ML estimates for possibly hypothetical materials (not simulated directly).

Sr3P2O8 [R-3m], Sr vacancy, in the growth that favours it most by ML-r2SCAN with HSE06 band edges (remark: further charges may be stable) -> defect formation energy E^f for a mid-gap Fermi level -1.6 eV
BaWO4 [P4/nbm], O vacancy, in the growth that favours it most by ML-r2SCAN with HSE06 band edges (remark: further charges may be stable) -> defect formation energy E^f for a mid-gap Fermi level 0.9 eV
Ba4GeSiS8 [Pmc21], Lu replacing Ba (Lu_Ba) by an ML model of the study of a defect (r2SCAN+rVV10, against HSE06's band edges, with one trapped carrier's self-interaction removed) (remark: further charges may be stable) -> defect formation enthalpy at mid-gap EF under the growth conditions most favourable to the defect 1.1 eV
Li4Ta3PaO12 [R3], Ge on Pa's site by an ML model of the study of a defect (r2SCAN, against HSE06's band edges) (remark: further charges may be stable) -> defect formation enthalpy at mid-gap EF under the growth conditions most favourable to the defect 1.1 eV
KZnPO4 [C2], Sc on K's site, in the growth that favours it most by ML-r2SCAN with HSE06 band edges (remark: further charges may be stable) -> defect formation energy E^f for a mid-gap Fermi level 1.9 eV
Zn(OH)Cl [C2/m], N replacing O (N_O), growth conditions most conducive to defect formation by ML-r2SCAN+rVV10 with HSE06 band edges (remark: further charges may be stable) -> defect formation energy E^f for a mid-gap Fermi level 3.3 eV
Be5Te4S [I-4m2], Te antisite on the S site (Te_S), growth conditions most conducive to defect formation by ML-r2SCAN+rVV10 with HSE06 band edges (remark: further charges may be stable) -> defect formation energy E^f for a mid-gap Fermi level -0.1 eV
tetragonal Mg2TiO4, Cl replacing O (Cl_O), growth conditions most conducive to defect formation by ML-r2SCAN with HSE06 band edges (remark: further charges may be stable) -> defect formation energy E^f for a mid-gap Fermi level -0.2 eV
Zn3TeSe2 [Cc], C replacing Se (C_Se), growth conditions most conducive to defect formation by ML-r2SCAN+rVV10 with HSE06 band edges (remark: further charges may be stable) -> defect formation energy E^f for a mid-gap Fermi level 3.0 eV
Zn3BeSe4 [P-43m], Cu on Be's site, in the growth that favours it most by ML-r2SCAN with HSE06 band edges (remark: further charges may be stable) -> defect formation energy E^f for a mid-gap Fermi level -0.1 eV
Li2AcPO [Cmcm], In on Ac's site, in the growth that favours it most by ML-r2SCAN with HSE06 band edges (remark: further charges may be stable) -> defect formation energy E^f for a mid-gap Fermi level 1.6 eV
Cu2GeS3 [Cc], Mg replacing Cu (Mg_Cu), growth conditions most conducive to defect formation by ML-r2SCAN with HSE06 band edges (remark: further charges may be stable) -> defect formation energy E^f for a mid-gap Fermi level 0.7 eV
Li2Np2Al6Zn6Se19 [P-1], Se antisite on the Zn site (Se_Zn) by an ML model of the study of a defect (r2SCAN, against HSE06's band edges) (remark: further charges may be stable) -> defect formation enthalpy at mid-gap EF under the growth conditions most favourable to the defect 1.4 eV
scheelite-type GdAsO4, O-site vacancy (V_O), growth conditions most conducive to defect formation by ML-r2SCAN with HSE06 band edges (remark: further charges may be stable) -> defect formation energy E^f for a mid-gap Fermi level 1.0 eV
Al4CO4 [Cmc21], H interstitial defect (H_i), growth conditions most conducive to defect formation by ML-r2SCAN with HSE06 band edges (remark: further charges may be stable) -> defect formation energy E^f for a mid-gap Fermi level 1.3 eV
BaAg2SiTe4 [I222], F interstitial defect (F_i) by an ML model of the study of a defect (r2SCAN+rVV10, against HSE06's band edges) (remark: further charges may be stable) -> defect formation enthalpy at mid-gap EF under the growth conditions most favourable to the defect 0.6 eV
CNGS (Ca3Ga3NbSi2O14), B interstitial defect (B_i) by an ML model of the study of a defect (r2SCAN, against HSE06's band edges) (remark: further charges may be stable) -> defect formation enthalpy at mid-gap EF under the growth conditions most favourable to the defect 0.0 eV
CdTiO3 [R3c], Sr replacing Ti (Sr_Ti) by an ML model of the study of a defect (r2SCAN, against HSE06's band edges) (remark: further charges may be stable) -> defect formation enthalpy at mid-gap EF under the growth conditions most favourable to the defect 2.7 eV
AgCuInGaTe4 [I-4], H interstitial defect (H_i), growth conditions most conducive to defect formation by ML-r2SCAN+rVV10 with HSE06 band edges (remark: further charges may be stable) -> defect formation energy E^f for a mid-gap Fermi level 1.9 eV
Ag2GaAlTe4 [I-43m], F replacing Te (F_Te), growth conditions most conducive to defect formation by ML-r2SCAN with HSE06 band edges (remark: further charges may be stable) -> defect formation energy E^f for a mid-gap Fermi level 2.4 eV
MgHgTe2 [I-42d], Sn replacing Te (Sn_Te), growth conditions most conducive to defect formation by ML-r2SCAN+rVV10 with HSE06 band edges (remark: further charges may be stable) -> defect formation energy E^f for a mid-gap Fermi level 2.2 eV
CdP2 [P43212], Ru replacing P (Ru_P) by an ML model of the study of a defect (r2SCAN, against HSE06's band edges) (remark: further charges may be stable) -> defect formation enthalpy at mid-gap EF under the growth conditions most favourable to the defect 3.3 eV
BiMgIO6 [P312], Te replacing I (Te_I), growth conditions most conducive to defect formation by ML-r2SCAN with HSE06 band edges (remark: further charges may be stable) -> defect formation energy E^f for a mid-gap Fermi level -0.1 eV
Cu2CdSnSeS3 [Cm], H interstitial defect (H_i) by an ML model of the study of a defect (r2SCAN, against HSE06's band edges) (remark: further charges may be stable) -> defect formation enthalpy at mid-gap EF under the growth conditions most favourable to the defect 1.3 eV